Machine-learning estimates, not calculations

ML-estimated HSE06 run on wurtzite AlN, first-neighbour pair formed by one Sb atom in place of a host Al atom and substitutional O on the N site finished: binding energy, neutral complex from neutral partners = 2.04 eV
ML-estimated HSE06 run on A-type La2O3, S on the O site paired with a missing O atom finished: binding energy, neutral complex from neutral partners = 0.17 eV
estimated HSE06 run on diamond, Cl on C's site next to S on C's site finished: energy released by the reaction Cl_C(-2) + S_C(0) → Cl_C–S_C(-2) = 4.99 eV
ML-predicted HSE06 run on monoclinic ZrO2, B on Zr's site next to interstitial F finished: binding energy (positive if they attract) (B_Zr(-1) + F_i(-1) → B_Zr–F_i(-2)) = 0.42 eV
ML-predicted HSE06 run on zircon, ZrSiO4, nearest-neighbour configuration of Re substituting for Zr and a single C atom replacing O finished: binding energy (positive if they attract) (C_O(0) + Re_Zr(+2) → C_O–Re_Zr(+2)) = 1.66 eV
estimated HSE06 run on wurtzite ZnO, complex of the Sn-on-Zn substitution and Te substituting for O at nearest-neighbour separation finished: complex binding energy with E_F at mid-gap = 0.09 eV
ML-HSE06 run on bulk 2H-WSe2, V_Se defect paired with the Na_i defect at nearest-neighbour distance finished: binding energy (positive if they attract) (v_Se(-1) + Na_i(+1) → v_Se–Na_i(0)) = 0.84 eV
ML-HSE06 run on wurtzite GaN, Cl_N-Sn_Ga complex finished: complex binding energy with E_F at the valence band's top = -1.42 eV
ML-HSE06 run on alpha-Al2O3 (space group R-3c), Al_i defect as a nearest neighbour of Be at a site normally held by Al finished: energy released by the reaction Be_Al(-1) + Al_i(+1) → Be_Al–Al_i(0) = 1.83 eV
ML-predicted HSE06 hybrid DFT run on zinc-blende Si0.5Ge0.5 (space group F-43m, No. 216), pair made of Ge-site Sn and Si-site vanadium, an ordered alloy finished: binding energy of the complex for (Sn_Ge-vanadium_Si)^+ formed from Sn_Ge^0 + vanadium_Si^+ (> 0 is attractive) = 0.25 eV
ML-HSE06 run on wurtzite BeO, complex of sodium substituting for beryllium and titanium on the beryllium site finished: binding energy (positive if they attract) (Na_Be(-1) + Ti_Be(+1) → Na_Be–Ti_Be(0)) = 0.82 eV
ML-estimated HSE06 run on rutile GeO2 (space group P42/mnm), Mg_Ge-H_i complex finished: neutral binding energy = 3.94 eV
estimated HSE06 run on HfSiO4 (space group I41/amd), Ga on Hf's site next to a vacancy of Si finished: reaction energy gain for Ga_Hf(0) + v_Si(0) → Ga_Hf–v_Si(0) = 1.19 eV
ML-estimated HSE06 run on 2H-WS2 (space group P63/mmc), In_W-N_S complex finished: binding energy for E_F pinned at mid-gap = -0.43 eV
ML-estimated HSE06 run on monoclinic HfO2, Se_O-Cr_i complex finished: binding energy (attraction positive) for Se_O(+4) + Cr_i(+4) → Se_O–Cr_i(+8) = -2.53 eV
ML-predicted HSE06 run on Hf0.5Zr0.5O2 in hafnia's polar orthorhombic form, with Hf and Zr in alternate (001) planes, Fe_Hf-Si_O complex finished: defect-pair binding energy for Fe_Hf(-1) + Si_O(0) → Fe_Hf–Si_O(-1) = 1.7 eV
surrogate HSE06 run on h-BN (space group P63/mmc), nearest-neighbor pair of a Ca atom occupying a B site and Ca substituting for B finished: Fermi-level-dependent binding energy at the conduction band's bottom = -0.31 eV
ML-predicted HSE06 run on rhombohedral LaAlO3, 1NN complex of substitutional Ca on the La site with Sc occupying one La site finished: energy released by the reaction Ca_La(0) + Sc_La(+1) → Ca_La–Sc_La(+1) = 0.33 eV
ML-HSE06 run on monoclinic Ga2O3, B atom occupying a Ga site paired with a Ga_i interstitial finished: binding energy (positive if they attract) (B_Ga(0) + Ga_i(+1) → B_Ga–Ga_i(+1)) = 1.97 eV
estimated HSE06 run on rutile SnO2 (space group P42/mnm), Ca in place of one Sn atom paired with a Be atom at an interstitial site finished: binding energy with the Fermi level at the valence band's top = 0.54 eV
ML-HSE06 run on zinc-blende ZnS, C_Zn-V_S complex finished: binding energy for E_F pinned at the valence band's top = -0.74 eV
ML-HSE06 run on zinc-blende ZnSe (space group F-43m), nearest-neighbour configuration of Fe occupying one Zn site and F substituting for Se finished: binding energy (positive if they attract) (Fermi level at the valence band's top) = 0.03 eV
ML-HSE06 run on 4H-SiC (space group P63mc), Al on the Si sublattice immediately neighbouring Sb substituting for Si finished: E_B (neutral) = 3.39 eV
ML-HSE06 run on zinc-blende ZnTe, nearest-neighbor pair of N on the Te site and a Ga_Zn substitution finished: association energy for Ga_Zn(+1) + N_Te(-1) → Ga_Zn–N_Te(0) = 0.6 eV
surrogate HSE06 run on germanium, C at a Ge site paired with a Cl_i interstitial finished: fixed-charge binding energy for C_Ge(0) + Cl_i(+1) → C_Ge–Cl_i(+1) = 0.5 eV
ML-HSE06 run on bixbyite Sc2O3, Be substituting for Sc next to a vacant O site finished: defect-pair binding energy for Be_Sc(-1) + v_O(0) → Be_Sc–v_O(-1) = 0.23 eV
surrogate HSE06 run on zinc-blende GaAs, Sn at a Ga site next to interstitial K finished: equilibrium binding energy at the conduction band's bottom = -0.07 eV
ML-HSE06 run on molybdenite (MoS2) (space group P63/mmc), one Sb atom in place of a host Mo atom directly beside Y at a site normally held by Mo finished: pair binding energy (Sb_Mo(-1) + Y_Mo(-1) + h⁺ → Sb_Mo–Y_Mo(-1)) = 0.03 eV
surrogate HSE06 run on alpha-quartz SiO2 (space group P3221), Ge substituting for Si paired with a Re_Si substitution finished: pair binding energy at total charge +3 = -0.29 eV
estimated HSE06 run on alpha-SnO (space group P4/nmm), N_O-N_O pair finished: binding energy (Fermi level at mid-gap) = -0.05 eV
ML-HSE06 run on In0.5Ga0.5As, with In and Ga in alternate (001) planes (the real alloy is mostly random), Si_Ga-K_i complex finished: E_B (neutral) = -0.33 eV
ML-estimated HSE06 run on InGaZnO4 (space group P2/m), Be_In-Y_In pair, an ordered alloy finished: reaction energy gain for Be_In(+1) + Y_In(0) → Be_In–Y_In(+1) = 0.39 eV